formula, symmetry, method, predicted band gap [eV]
GeF3, R-3, ML-HSE, 5.77
Sn2CdBeAs4, I-4, ML-HSE, 0.83